Within ML-r2SCAN, LaMg$_6$Zr$_5$ (#187) is found to have an average sound speed v$_{avg}$ of 2.8 km s⁻¹.
Within ML-r2SCAN, CaGeCo2Ga2 (P-3m1) is found to have an average sound speed v$_{avg}$ of 3.2 km s⁻¹.
Al$_7$MgSc$_2$ (#115) was studied in ML-r2SCAN, where its average sound speed v$_{avg}$ equals 4.5 km s⁻¹.
LaHfNi2Zn (I-4m2) was studied in ML-r2SCAN, where its average sound speed v$_{avg}$ equals 1.9 km s⁻¹.
Ba2Sr3CaS6 (C2/m) was studied in ML-r2SCAN+rVV10, where its average sound speed v$_{avg}$ equals 3.3 km s⁻¹.
MnFeSb4 (I4/mcm) was studied in ML-r2SCAN, where its average sound speed v$_{avg}$ equals 2.5 km s⁻¹.
Ni$_4$Sn$_2$TiZr (#121) was studied in ML-r2SCAN, where its average sound speed v$_{avg}$ equals 2.9 km s⁻¹.
BaAu2SnSi (P4/nmm) was studied in ML-r2SCAN, where its average sound speed v$_{avg}$ equals 2.1 km s⁻¹.
Y5GeTe5 (C2/m) was studied in ML-r2SCAN+rVV10, where its average sound speed v$_{avg}$ equals 2.8 km s⁻¹.
Within ML-r2SCAN, HfNiRu$_6$ (#166) is found to have an average sound speed v$_{avg}$ of 3.2 km s⁻¹.
ordered Ba$_{0.8}$Sr$_{0.2}$Zn (#123) was studied in ML-r2SCAN, where its average sound speed v$_{avg}$ equals 2.0 km s⁻¹.
Within ML-r2SCAN, Sc3CoPd2 (P4/mmm) is found to have an average sound speed v$_{avg}$ of 3.1 km s⁻¹.
Within ML-r2SCAN+rVV10, ordered Rb$_{0.5}$Li$_{0.5}$F (#63) is found to have an average sound speed v$_{avg}$ of 2.5 km s⁻¹.
Within ML-r2SCAN, Ho$_4$Mg$_3$Ti (#123) is found to have an average sound speed v$_{avg}$ of 2.3 km s⁻¹.
MnNi2Mo (Pmmn) was studied in ML-r2SCAN, where its average sound speed v$_{avg}$ equals 3.5 km s⁻¹.
YbSe2 (P4/nmm) was studied in ML-r2SCAN+rVV10, where its average sound speed v$_{avg}$ equals 2.1 km s⁻¹.
Within ML-r2SCAN, Sr2Ni3SeAg2 (P3m1) is found to have an average sound speed v$_{avg}$ of 2.2 km s⁻¹.
CaLaMg$_4$ (#216) was studied in ML-r2SCAN, where its average sound speed v$_{avg}$ equals 3.2 km s⁻¹.
HoAcO3 (P-1) was studied in ML-r2SCAN, where its average sound speed v$_{avg}$ equals 2.7 km s⁻¹.
AuNi$_3$Sn$_4$Y$_2$ (#115) was studied in ML-r2SCAN, where its average sound speed v$_{avg}$ equals 2.1 km s⁻¹.
Within ML-r2SCAN, Ge$_8$RuTe$_2$ (#164) is found to have an average sound speed v$_{avg}$ of 2.8 km s⁻¹.
Sc5Pt4Zn (P4/mmm) was studied in ML-r2SCAN, where its average sound speed v$_{avg}$ equals 2.4 km s⁻¹.
Ag$_3$Ni$_3$Pt$_3$Ta$_{17}$ (#47) was studied in ML-r2SCAN, where its average sound speed v$_{avg}$ equals 2.7 km s⁻¹.
Within ML-r2SCAN, Co$_4$MgSnWZn (#156) is found to have an average sound speed v$_{avg}$ of 3.2 km s⁻¹.